Predictions of a model fitted to DFT.

At the ML-DFT-r2SCAN level, Ga7AlAs8 (F-43m) shows a strongest infrared line of 317 cm-1. According to ML-r²SCAN+rVV10 and r²SCAN, Th<sub>3</sub>Tl<sub>3</sub>Ga<sub>8</sub>Ag<sub>3</sub>Se<sub>18</sub> (Cc) has a strongest infrared line of 200 cm-1. At the ML-r²SCAN+U and HSE06 level, ZrNbF6 (Fm-3m) shows a strongest infrared line of 507 cm-1. According to ML-DFT-r2SCAN, Ca<sub>3</sub>Hf<sub>2</sub>TiN<sub>6</sub> (C2/m) has a strongest infrared line of 182 cm-1. At the ML-r²SCAN and HSE06 level, La2Pd(SO3)4 (P21/c) shows a strongest infrared line of 956 cm-1. At the ML-r²SCAN+U and HSE06 level, B<sub>2</sub>MoF<sub>9</sub> (P-3m1) shows a strongest infrared line of 989 cm-1. At the ML-r²SCAN+rVV10 and r²SCAN level, Rb<sub>3</sub>LaP<sub>2</sub>S<sub>8</sub> (P2<sub>1</sub>) shows a strongest infrared line of 556 cm-1. According to ML-DFT-r2SCAN, BaTaF7 (P21/m) has a strongest infrared line of 540 cm-1. At the ML-r²SCAN+U and HSE06 level, Mn<sub>2</sub>VMoO<sub>6</sub> (C2/m) shows a strongest infrared line of 403 cm-1. At the ML-r²SCAN+U and HSE06 level, SrGd<sub>2</sub>Bi<sub>2</sub>O<sub>7</sub> (I4mm) shows a strongest infrared line of 228 cm-1. At the ML-DFT-r2SCAN level, calcium scandium oxide (Pnma) shows a strongest infrared line of 310 cm-1. At the ML-DFT-r2SCAN level, NaCdZn2(BO3)2F (P-31c) shows a strongest infrared line of 1275 cm-1. According to ML-DFT-r2SCAN, NaMn(O<sub>2</sub>)<sub>2</sub> (C2/m) has a strongest infrared line of 863 cm-1. According to ML-DFT-r2SCAN, Nd<sub>3</sub>Mn<sub>3</sub>Cu<sub>7</sub>Si<sub>4</sub>S<sub>19</sub> (P2<sub>1</sub>/c) has a strongest infrared line of 504 cm-1. At the ML-DFT-r2SCAN level, Sr<sub>4</sub>TaPd<sub>3</sub>F<sub>19</sub> (P-42m) shows a strongest infrared line of 470 cm-1. According to ML-r²SCAN+U and HSE06, K<sub>2</sub>BaV<sub>2</sub>(PO<sub>4</sub>)<sub>4</sub> (P-1) has a strongest infrared line of 979 cm-1. At the ML-DFT-r2SCAN level, Ga<sub>2</sub>Se<sub>5</sub> (P2<sub>1</sub>2<sub>1</sub>2) shows a strongest infrared line of 171 cm-1. At the ML-r²SCAN+rVV10 and PBEsol level, Rb2Gd6N2Te7 (C2/m) shows a strongest infrared line of 421 cm-1. According to ML-r²SCAN+U and PBEsol+U, PtCrSbO6 (P42nm) has a strongest infrared line of 590 cm-1. According to ML-r²SCAN and HSE06, Y<sub>2</sub>HfO<sub>5</sub> (Cmcm) has a strongest infrared line of 416 cm-1. At the ML-DFT-r2SCAN level, Rb<sub>2</sub>In<sub>2</sub>(Te<sub>4</sub>O<sub>10</sub>)(TeO<sub>3</sub>)<sub>2</sub> (P-1) shows a strongest infrared line of 541 cm-1. At the ML-r²SCAN+rVV10 and r²SCAN level, BaAgYTe3 (P21/m) shows a strongest infrared line of 128 cm-1. According to ML-DFT-r2SCAN, Pb<sub>2</sub>CaAlO<sub>4</sub>F (Fmmm) has a strongest infrared line of 521 cm-1. According to ML-DFT-r2SCAN, Ba<sub>2</sub>Lu(BO<sub>3</sub>)<sub>2</sub>Cl (P2<sub>1</sub>/m) has a strongest infrared line of 1268 cm-1.